Calculated results with some random noise added

## monoclinic ordered Hf0.5Zr0.5O2 (space group Pc, monoclinic), La incorporated on the Zr sublattice neighboring N incorporated on the O sublattice (LaZr–NO), alloy with ordered site occupancy
approximate HSE results
binding energy of the complex ((La_Zr–N_O)^+1 from La_Zr^-1 + N_O^+2, isolated defects minus complex): 0.94 eV

## gallium monoarsenide, Be incorporated on the Ga sublattice neighboring S incorporated on the As sublattice (BeGa–SAs)
approximate HSE results
binding energy of the complex (neutral defects, isolated defects minus complex): 1.68 eV